Machine-learning estimates, not calculations

estimated HSE06 predicts that an In_Hf substitution next to an extra, interstitial chromium atom in monoclinic HfO2 (remark: shallow levels aren't counted) has a -1/-2 thermodynamic level (from VBM) of 5.07 eV.